Compound; Symmetry; Method; Refractive index at long wavelengths
Cs4Li2O5PTe2; C2; ML-r2SCAN+rVV10 shifted to the HSE06 gap; 1.89
Nd9Y2ScS18; Pmn21; ML-r2SCAN+rVV10 shifted to the HSE06 gap; 2.62
F2Ni3O2; P21/c; ML-r2SCAN shifted to the HSE06 gap; 1.89
ScCr3Co2F17; P1; ML-r2SCAN+U shifted to the HSE06 gap; 1.581
La2PbS5; P21/c; ML-r2SCAN+rVV10 shifted to the HSE06 gap; 2.92
CoF2H3Pb; I-4c2; ML-r2SCAN shifted to the HSE06 gap; 1.93
Cd3Cl6I9In5Sn2; P21; ML-r2SCAN+rVV10 shifted to the HSE06 gap; 2.32
Bi2S4Sr; Cmcm; ML-r2SCAN shifted to the HSE06 gap + SOC; 3.48